These calculated values have been blurred a little, so none is exact.

With approximate hybrid DFT (HSE06), the binding energy Eb for neutral defects (positive = bound) for a P-on-In antisite defect paired with a P-on-In antisite defect (P_In–P_In) in InP is about 0.67 eV.
In the approximate hybrid DFT (HSE06) description of Cl on O's site next to Mg on Zn's site in wurtzite ZnO (P63mc), the binding energy Eb for neutral defects (positive = bound) is about -0.13 eV.
For reference, the approximate hybrid DFT (HSE06) binding energy Eb for neutral defects (positive = bound) for Ti on Zr's site next to interstitial O in monoclinic ZrO2 (P21/c) is about 0.0 eV.
Entry for an In substitutional paired with an Al substitutional (In_Ge–Al_Ge) in Ge: approximate hybrid DFT (HSE06) binding energy Eb for neutral defects (positive = bound) = about -0.8 eV.
Note that the approximate hybrid DFT (HSE06) binding energy Eb for neutral defects (positive = bound) for Mg on Ga's site next to a vacancy of Ga in wurtzite GaN (P63mc) (remark: the host may rearrange around Mg_Ga–v_Ga(0); Mg_Ga–v_Ga can rearrange into a lower defect) is about 1.1 eV.
We report the approximate hybrid DFT (HSE06) binding energy Eb for neutral defects (positive = bound) for an In vacancy paired with a Si-on-In substitution (V_In–Si_In) in bixbyite In2O3 (Ia-3) as 1.74 eV.
Within the approximate hybrid DFT (HSE06) approximation, the binding energy Eb for neutral defects (positive = bound) for an In substitutional paired with a Ge substitutional (In_Si–Ge_Si) in Si (remark: Ge_Si–In_Si(0) may not be converged) takes the value about 1.23 eV.
The approximate hybrid DFT (HSE06) functional places the binding energy Eb for neutral defects (positive = bound) for a Sb substitutional paired with a N substitutional (Sb_Si–N_Si) in Si at 1.74 eV.
Method: approximate hybrid DFT (HSE06); property: binding energy Eb for neutral defects (positive = bound); structure: a W-on-In substitution paired with a Sn-on-In substitution (W_In–Sn_In) in InGaZnO4 (P2/m, an ordered alloy); value: 0.00 eV.
The predicted binding energy Eb for neutral defects (positive = bound) for a vacancy of Te next to a vacancy of Te in zinc-blende CdTe (F-43m), using approximate hybrid DFT (HSE06), is about 0.75 eV.
With the approximate hybrid DFT (HSE06) functional, the binding energy Eb for neutral defects (positive = bound) for a F-on-O substitution paired with a Be-on-Ga substitution (F_O–Be_Ga) in monoclinic Ga2O3 works out to about 4.0 eV.
The approximate hybrid DFT (HSE06) prediction for the binding energy Eb for neutral defects (positive = bound) of B on Ga's site next to Fe on Ga's site in wurtzite GaN (P63mc) is 0.1 eV.
For a system consisting of In on Ge's site next to P on Ge's site in diamond-cubic Ge (Fd-3m), the approximate hybrid DFT (HSE06) binding energy Eb for neutral defects (positive = bound) is 1.51 eV.
Property: binding energy Eb for neutral defects (positive = bound); system: the H interstitial paired with an O vacancy (H_i–V_O) in ferroelectric orthorhombic HfO2 (remark: the atom fills the vacancy); approximate hybrid DFT (HSE06) value: 3.22 eV.
Question: For an O-on-P substitution paired with an O-on-P substitution (O_P–O_P) in GaP (remark: the host may rearrange around O_P–O_P(0)), what is the binding energy Eb for neutral defects (positive = bound) in approximate hybrid DFT (HSE06)? Answer: 1.94 eV.
Within approximate hybrid DFT (HSE06), the binding energy Eb for neutral defects (positive = bound) for an Y-on-La substitution paired with a Hf-on-La substitution (Y_La–Hf_La) in A-La2O3 (remark: a level of Hf_La(0) may be missing) comes to -0.21 eV.
Our approximate hybrid DFT (HSE06) estimate of the binding energy Eb for neutral defects (positive = bound) for a Na-on-Mg substitution paired with a B-on-Mg substitution (Na_Mg–B_Mg) in MgO is about 6.0 eV.
Entry for a Hf-on-Ga substitution paired with a Be-on-Ga substitution (Hf_Ga–Be_Ga) in beta-Ga2O3 (C2/m): approximate hybrid DFT (HSE06) binding energy Eb for neutral defects (positive = bound) = about 3.39 eV.
